At the ML-r2SCAN level, Cs<sub>2</sub>BaZn<sub>4</sub>Ga<sub>4</sub>Sb<sub>8</sub>O<sub>32</sub> (space group P-4) (at 300 K) shows a κ<sub>lat</sub> without phonon-isotope scattering of 4.4 W/mK.